Task: estimate the ML-HSE06 result for orthorhombic RaWO<sub>3</sub>F<sub>2</sub> in Pmn2<sub>1</sub> (remark: without LO-TO splitting).
Answer: top zone-centre optical mode 1008 cm^-1

Q: What does ML-r2SCAN+rVV10 give for hexagonal RbTaCdTe<sub>3</sub>S<sub>3</sub> in P6<sub>1</sub> (remark: without LO-TO splitting)?
A: The top zone-centre optical mode is 406 cm^-1.